Machine-learning estimates, not calculations

Within ML-HSE06, the Ta–Ti complex (Ta(Hf)–Ti(Hf)) in baddeleyite-type hafnia (remark: shallow levels aren't counted) is found to have a charge-state transition level (0/-) referenced to the VBM of 4.78 eV. Within ML-HSE06, the Mg–Zn complex (Mg(Si)–Zn(Si)) in α-quartz silicon dioxide is found to have an Eb (neutral defects, positive means attraction) of 2.96 eV. Be migration by the interstitial mechanism in YF3 [Pnma] (orthorhombic, charge +2) was studied in ML-r2SCAN, where its migration barrier equals 0.97 eV. The Cu–Re complex (Cu(Zn)–Re(Zn)) in wurtzite zinc(II) oxide was studied in ML-HSE06, where its Eb (neutral defects, positive means attraction) equals 0.63 eV. A vacancy of N next to interstitial Ni in BN [F-43m] was studied in estimated HSE06, where its Eb ((V(N)-Niᵢ) (q = +1) formed from V(N) (q = +1) + Niᵢ (q = 0), positive means attraction) equals 2.82 eV. Within surrogate HSE06, the B–Cd complex (B(Zr)–Cd(Zr)) in m-zirconium dioxide (remark: shallow levels aren't counted) is found to have a charge-state transition level (-/3-) referenced to the VBM of 1.69 eV. Cd on Y's site next to interstitial Cu in cubic Y2O3 [Ia-3] was studied in estimated HSE06 (remark: shallow levels aren't counted), where its charge-state transition level (0/2-) referenced to the VBM equals 4.97 eV. Within ML-HSE06, As on Si's site next to Te on C's site in 4H-SiC [P63mc] is found to have an Eb ((As(Si)-Te(C)) (q = +1) formed from As(Si) (q = +1) + Te(C) (q = 0), positive means attraction) of 0.44 eV. The Li–S complex (Li(Mg)–S(O)) in rock-salt magnesia was studied in ML-estimated HSE06 (remark: shallow levels aren't counted), where its charge-state transition level (0/-) referenced to the VBM equals 1.34 eV. Interstitial Co diffusion in wurtzite aluminum nitride (+3 charge state) was studied in ML-predicted r2SCAN, where its migration barrier equals 2.81 eV. Within ML-HSE06, Cl on O's site next to interstitial F in alpha-quartz GeO2 [P3121] (remark: shallow levels aren't counted) is found to have a charge-state transition level (2+/+) referenced to the VBM of 0.12 eV. Within ML-estimated r2SCAN, Au migration by the interstitial mechanism in ZnTe [F-43m] (zinc-blende, charge +1) is found to have a migration barrier of 0.37 eV. The Nb–P complex (Nb(Ga)–P(N)) in wurtzite gallium(III) nitride was studied in ML-predicted HSE06, where its Eb (n-type limit, EF = Ec, positive means attraction) equals 0.34 eV. Within ML-estimated HSE06, the La–P complex (La(Hf)–P(Hf)) in ordered Hf₀.₅Zr₀.₅O₂ [Pc] (an ordered alloy) is found to have an Eb (neutral defects, positive means attraction) of 4.42 eV. N migration by the interstitial mechanism in ZnS [F-43m] (zinc-blende, charge 0) was studied in surrogate HSE06, where its migration barrier equals 1.57 eV. Within ML-estimated r2SCAN, interstitial P diffusion in tetragonal STO (+1 charge state) is found to have a migration barrier of 1.34 eV.